Mg₂IrGe₂ (space group P4/mbm, #127) / ML-DFT (r2SCAN) / reflectivity for light of wavelength 633 nm: 44.1 %
La₄Zn₉Ga₁₃ (space group P6̄m2, #187) / ML-DFT (r2SCAN) / reflectivity for light of wavelength 633 nm: 64.5 %
Ba₂AuAl₃Pt₄ (space group P4̄m2, #115) / ML-DFT (r2SCAN) / reflectivity for light of wavelength 633 nm: 59.8 %
AlZr2Cu2 (space group C2/m) / ML-DFT (r2SCAN) / reflectivity for light of wavelength 633 nm: 56.2 %
ZnNb₃Se₆ (space group P6₃22, #182) / ML-DFT (r2SCAN) / reflectivity for light of wavelength 633 nm: 38.4 %
Ag₁₂As (space group Im3̄, #204) / ML-DFT (r2SCAN) / reflectivity for light of wavelength 633 nm: 74.3 %
Cr2CoC (space group R-3m) / ML-DFT (r2SCAN) / reflectivity for light of wavelength 633 nm: 62.2 %
Ba2Pt4Al3 (space group Cmce) / ML-DFT (r2SCAN) / reflectivity for light of wavelength 633 nm: 53.2 %
YMn₃Al₂ (space group P6₃/mmc, #194) / ML-DFT (r2SCAN) / reflectivity for light of wavelength 633 nm: 52.7 %
ScNi14Si (space group P4/mmm) / ML-DFT (r2SCAN) / reflectivity for light of wavelength 633 nm: 64.4 %
La₅Rh₁₂Ga₇ (space group R3̄m, #166) / ML-DFT (r2SCAN) / reflectivity for light of wavelength 633 nm: 58.5 %
Cu₃Ni (space group P4₂/mnm, #136) / ML-DFT (r2SCAN) / reflectivity for light of wavelength 633 nm: 67.3 %
NiHfRhGa (space group P4mm) / ML-DFT (r2SCAN) / reflectivity for light of wavelength 633 nm: 46.4 %
Ce₃CuZn₂ (space group Cmmm, #65) / ML-DFT (r2SCAN) / reflectivity for light of wavelength 633 nm: 56.4 %
Ti₂Zn₄As₂Pd₉Au₆ (space group C2/m, #12) / ML-DFT (r2SCAN) / reflectivity for light of wavelength 633 nm: 60.1 %
Zr₂Pd₃Zn₄ (space group Cmce, #64) / ML-DFT (r2SCAN) / reflectivity for light of wavelength 633 nm: 60.5 %